Estimated by a model fitted to DFT

Crystal, Space group, Case, Functional, Result
beta-silicon nitride, -, Se_N-Al_Si associate, surrogate DFT-HSE06, binding energy (positive if they attract) (Fermi level at the valence band's top) 0.4 eV
α-Al2O3, R-3c, "interstitial O next to interstitial vanadium (V, which isn't a vacancy)", estimated DFT-HSE06, binding energy (positive if they attract) (Fermi level at mid-gap) 2.47 eV
molybdenite (molybdenum disulphide), #194, V_S-As_S associate, ML-estimated DFT-HSE06, binding energy (positive if they attract) (Fermi level at mid-gap) 0.28 eV
B4 zinc oxide, -, Sn_Zn-Ga_O associate, ML-estimated DFT-HSE06, binding energy (positive if they attract) (Ga_O(-1) + Sn_Zn(+2) → Ga_O–Sn_Zn(+1)) 1.88 eV
4H-SiC, P63mc, Ag on Si's site next to Al on Si's site, ML-estimated DFT-HSE06, binding energy (positive if they attract) (Ag_Si(0) + Al_Si(-1) → Ag_Si–Al_Si(-1)) 0.1 eV
BN, F-43m, Ga on N's site next to interstitial Cu, ML-predicted DFT-HSE06, binding energy (positive if they attract) (Fermi level at the conduction band's bottom) 1.21 eV
Te1 Zn1, -, pair made of boron replacing zinc and magnesium replacing zinc, ML-predicted DFT-HSE06, binding energy (positive if they attract) (Fermi level at the valence band's top) 0.16 eV
polar orthorhombic hafnia, #29, Cu_Hf-Al_Hf associate, ML-estimated DFT-HSE06, binding energy (positive if they attract) (Al_Hf(-1) + Cu_Hf(-1) → Al_Hf–Cu_Hf(-2)) 0.65 eV
zinc-blende SiGe, F-43m, "Ga on Si's site next to N on Ge's site, an ordered alloy", ML-predicted DFT-HSE06, binding energy (positive if they attract) (Ga_Si(-1) + N_Ge(+1) → Ga_Si–N_Ge(0)) 1.04 eV
diamond-cubic germanium, -, Li_i-Bi_Ge associate, ML-estimated DFT-HSE06, binding energy (positive if they attract) (Fermi level at mid-gap) -0.28 eV
ordered Hf0.5Zr0.5O2, #7, "C_i-La_Zr associate, long-range-ordered alloy", ML-DFT-HSE06, binding energy (positive if they attract) (La_Zr(-1) + C_i(-2) → La_Zr–C_i(-3)) 0.17 eV
β-gallium(III) oxide, -, La_Ga-C_Ga associate, ML-DFT-HSE06, binding energy (positive if they attract) (C_Ga(+1) + La_Ga(+1) → C_Ga–La_Ga(+2)) 0.81 eV
InGaZnO4, P2/m, "complex formed by B at the Zn position and Ca at the Zn position, ordered arrangement of the alloy atoms", ML-estimated DFT-HSE06, binding energy (positive if they attract) (Fermi level at mid-gap) 0.29 eV
ZB gallium arsenide, -, In_Ga-C_As associate, ML-estimated DFT-HSE06, binding energy (positive if they attract) (Fermi level at mid-gap) 0.07 eV
monoclinic zirconium dioxide, #14, Fe_Zr-Al_Zr associate, ML-estimated DFT-HSE06, binding energy (positive if they attract) (Al_Zr(-1) + Fe_Zr(+1) → Al_Zr–Fe_Zr(0)) 0.57 eV
diamond cubic Si, Fd-3m, Co on Si's site next to Te on Si's site, surrogate DFT-HSE06, binding energy (positive if they attract) (Co_Si(0) + Te_Si(+1) → Co_Si–Te_Si(+1)) 1.51 eV
C-type yttria, -, Si_Y-Lu_Y associate, ML-estimated DFT-HSE06, binding energy (positive if they attract) (Fermi level at the conduction band's bottom) 0.16 eV
rutile titanium dioxide, #136, Sb_Ti-Mo_Ti associate, ML-predicted DFT-HSE06, binding energy (positive if they attract) (Fermi level at the host's own trapped hole's level) -0.05 eV
zinc-blende ZnS, F-43m, Al on Zn's site next to interstitial Cr, ML-predicted DFT-HSE06, binding energy (positive if they attract) (Al_Zn(+1) + Cr_i(-1) → Al_Zn–Cr_i(0)) 0.74 eV
cubic indium phosphide, #216, Sn_In-La_In associate, ML-predicted DFT-HSE06, binding energy (positive if they attract) (La_In(0) + Sn_In(+1) → La_In–Sn_In(+1)) 0.03 eV
zinc-blende boron arsenide, -, Mo_B-Be_B associate, ML-predicted DFT-HSE06, binding energy (positive if they attract) (Be_B(-1) + Mo_B(+2) → Be_B–Mo_B(+1)) 0.94 eV
alpha-tin monoxide, #129, Zr_Sn-Na_Sn associate, ML-predicted DFT-HSE06, binding energy (positive if they attract) (between neutral defects) 0.1 eV
wurtzite gallium nitride, -, Ta_Ga-Na_Ga associate, ML-estimated DFT-HSE06, binding energy (positive if they attract) (Fermi level at the conduction band's bottom) 1.2 eV
w-aluminum nitride, -, O_N-Na_Al associate, ML-predicted DFT-HSE06, binding energy (positive if they attract) (Na_Al(-1) + O_N(+1) → Na_Al–O_N(0)) 1.73 eV
bixbyite In2O3, Ia-3, As on In's site next to interstitial H, ML-predicted DFT-HSE06, binding energy (positive if they attract) (between neutral defects) 0.76 eV
periclase (magnesium oxide), -, Na_i-H_i associate, ML-predicted DFT-HSE06, binding energy (positive if they attract) (H_i(+1) + Na_i(+1) → H_i–Na_i(+2)) -0.23 eV
ceria (cerium dioxide), #225, Cl_i-Na_Ce associate, ML-DFT-HSE06, binding energy (positive if they attract) (Na_Ce(-3) + Cl_i(0) → Na_Ce–Cl_i(-3)) 1 eV
tungstenite (tungsten disulfide), #194, Na_W-Ge_W associate, ML-DFT-HSE06, binding energy (positive if they attract) (Ge_W(-1) + Na_W(-1) → Ge_W–Na_W(-2)) 0.47 eV
HfSiO4, I41/amd, As on Hf's site next to Mn on Si's site, ML-predicted DFT-HSE06, binding energy (positive if they attract) (Fermi level at the conduction band's bottom) -1.37 eV
cubic diamond (carbon), -, C_i-O_C associate, ML-estimated DFT-HSE06, binding energy (positive if they attract) (Fermi level at mid-gap) 5.34 eV
quartz (silica), #154, Sn_Si-Ba_Si associate, surrogate DFT-HSE06, binding energy (positive if they attract) (between neutral defects) 0.86 eV
zinc-blende cadmium telluride, #216, Te_Cd-I_Te associate, surrogate DFT-HSE06, binding energy (positive if they attract) (Fermi level at the conduction band's bottom) 0.32 eV